Ti4InSn12 [Im-3]
functional: ML-r²SCAN
cohesive energy per atom with spin-orbit coupling (SOC): 3.44 eV per atom